Predictions of a model fitted to DFT for possibly hypothetical materials.

When RaMg2CrN4 [Pmn21] is calculated with ML-r²SCAN, the hole mass is 1.8 m_e.
When amorphous hafnium lutetium oxynitride (Hf0.7Lu0.3O1.3N0.367) is calculated with ML-r²SCAN (remark: a learned potential made the glass), the static dielectric constant is 20.
When K2Cd(SO4)2·2H2O(011) [P2_1/c] (from the bulk band edges) is calculated with ML-HSE, the ionization potential is 7.5 eV.
When OPSbSr4 [P-1] is calculated with ML-r2SCAN and r2SCAN+rVV10, the electronic permittivity is 6.7.
When β-Al0.5In0.25Ga1.25O3/β-Al0.75In0.25GaO3 grown on β-Al0.5Ga1.5O3(−201) is calculated with an ML model of a dielectric-dependent hybrid with spin–orbit coupling (remark: this method failed a lab check), the hole barrier from the first layer into the second is 0.1 eV.
We ran ML-r²SCAN on FeGa2Ir3(103) [P4/mmm] and found that its surface energy is 1.7 J/m².
We ran ML-r2SCAN+U on F7MnNa3 [P2] and found that its mean electron mass is 14 electron masses.
When AuCu2Y8 [C2/m] is calculated with ML-r²SCAN, the plasma frequency is 1.9 eV.
When a neutral vacancy on the Sb sublattice (v_Sb) in O25Sb9V [I-4] (Sb-rich conditions) is calculated with ML-r²SCAN, the defect formation energy is 10.1 eV.
When IrO2(101)/P(010) is calculated with ML-r2SCAN+rVV10 with HSE06 band edges (remark: this method failed a lab check), the electron barrier is 0.2 eV.
We ran ML-r²SCAN on an amorphous SiO2/HfO2 stack with an oxide layer whose cations are 50% tantalum and 50% polonium (remark: a learned potential made the glass; this method failed a lab check; the HfO2 is largely crystalline) and found that its threshold shift is -0.80 V.
We ran ML-GGA-PBEsol on the (100) surface of NaMg4N5 [P4/mmm] and found that its surface energy is 0.7 J/m².
When BeCd4S5 [I-4] is calculated with ML-r2SCAN+rVV10 (remark: without LO-TO splitting), the top optical phonon is 479 cm⁻¹.
When a vacancy on the La sublattice (V_La) in ILa3O8 [Cmcm] is calculated with ML-r2SCAN with HSE06 band edges (remark: further charges may be stable), the transition level above valence band (+1/0) is 1.3 eV.
We ran ML-r2SCAN+rVV10 on CuAlTe2(110)/SnF3(111) (remark: this method failed a lab check) and found that its work of separation is 0.6 J/m².
When the (10-11) face of MgGa2Se4 (magnesium gallium selenide) [P-3m1] is calculated with ML-r2SCAN+rVV10, the ionization potential is 5.5 eV.